Q: What does ML-r²SCAN give for crystalline Ru3Sn on top of HfO2 (remark: a learned potential made the glass)?
A: The unrelaxed work of separation is 1.08 J/m^2.

Q: What does ML-r2SCAN+rVV10 give for glassy silicon aluminum hafnium boron oxynitride (Si0.56Al0.25Hf0.11B0.08O1.427N0.272) (remark: a learned potential made the glass)?
A: The mass density ρm is 3.33 g/cm^3.